Bi4Zr3O12 (space group P1, #1) by ML-r2SCAN and HSE06 → largest electromechanical coupling k_t² 25.4 %
ZnAlBO4 (space group I-4) by ML-r2SCAN → largest electromechanical coupling k_t² 0.6 %
Ga2TeS2 (space group I41md, #109) by ML-r2SCAN+rVV10 and r2SCAN → largest electromechanical coupling k_t² 0.3 %
Mg3Al2S6 (space group R3, #146) by ML-r2SCAN → largest electromechanical coupling k_t² 2.0 %